Surrogate-model predictions

ML-r2SCAN+rVV10 run on P63/mmc AlTi4N3(0001)/P63/mmc AuSn(0001) finished: work of separation = 3.7 J/m²
ML-r2SCAN+rVV10 run on Im-3m Na(110) on P63/mmc Ta4AlC3(0001) finished: work of separation = 1.4 J/m²
ML-r2SCAN+rVV10 run on Fm-3m CaS(100)/Pnnm FeP2(101) finished: work of separation = 0.9 J/m²
ML-r2SCAN+rVV10 run on Fm-3m TiN(100)/Pm-3n V3Ge(100) finished: work of separation = 2.8 J/m²